Surrogate-model predictions for possibly hypothetical materials (not calculations)

ML-DFT-r2SCAN run on Au2ZrBi (Fm-3m), neutral Zr vacancy, Zr-rich finished: E_form = 0.89 eV